GaN (11-20) [No. 186] (from the bulk band edges) was studied in ML-r2SCAN meta-GGA, where its ionization potential (IP) equals 6.04 eV.
Ga4RaBa2O9 [No. 2] was studied in ML-HSE06 hybrid DFT, where its electronic part of the relative permittivity (εel) equals 3.15.
Ni3Pd4Zn [P31m] was studied in ML-r2SCAN meta-GGA, where its intrinsic resistivity at 300 K equals 7.2 μΩ·cm.
The (110) surface of AlSnBi [I4mm] was studied in ML-r2SCAN meta-GGA, where its work function equals 4.09 eV.
Sr2NF [P-3m1] was studied in ML-r2SCAN meta-GGA, where its conduction-band effective mass equals 0.41 m_0.
Within ML-r2SCAN+rVV10, Al-H glass (27 at.% H, balance Al, 1.643 g/cc) (remark: a learned potential made the glass) is found to have a formation energy E_f of 0.01 eV atom⁻¹.
Within ML-r2SCAN+rVV10, a tetragonal LiOH(001)/post-perovskite CaPtO3(010) stack (remark: this method failed a lab check) is found to have a work of separation of 1.24 J/m2.
the interface of AlGaN (31.25% Al) with InAlN (18.75% In) (substrate: Al0.75Ga0.25N(0001)) was studied in ML-HSE06 + spin-orbit coupling (remark: this method failed a lab check), where its valence band offset (first layer relative to the second layer) equals 0.03 eV.